## HoMgGe2O6 (P21/c)
ML-DFT-r2SCAN results
effective mass (holes): 3.9 mₑ

## bilayer YSe3
ML-r2SCAN+rVV10 results
remark: this method failed a lab check
work of separation W_sep: 0.372 J/m^2

## sodium magnesium trifluoride (NaMgF3) (R3c, rhombohedral)
ML-DFT-r2SCAN results
modulus of elasticity in shear: 45.0 GPa

## HgZn3Se4 (I-42m, tetragonal)
ML-r2SCAN+rVV10 results
heat of formation: -0.67 eV atom⁻¹

## zinc-blende GeSn, Ge/Sn site exchange, charge: 0
ML-DFT-r2SCAN results
formation energy of a close antisite pair: 0.03 eV

## CdS/In0.25Al0.5625Ga0.1875As0.3125Sb0.6875 on In0.048Ga0.952As(001)
ML-HSE06+SOC results
remark: this method failed a lab check
ΔE_v (CdS relative to In0.25Al0.5625Ga0.1875As0.3125Sb0.6875): -1.99 eV

## Rb2GeF6 (Cc), F migration by the vacancy mechanism, charge: -1, path: the easiest
ML-r2SCAN on a learned potential's paths results
diffusion barrier: 0.11 eV

## Sr4HfTi3O12 (Pmmm)
ML-DFT-r2SCAN results
estimated electronic band gap: 2.39 eV